CaYGaGeTeO9 (space group Pc), at 300 K by ML-r²SCAN → phonon thermal conductivity of the isotopically pure crystal 5.0 W/mK
Mg3Zr2Ga2O10 (space group Cmcm), T/K = 300 by ML-r²SCAN → phonon thermal conductivity of the isotopically pure crystal 7.0 W/mK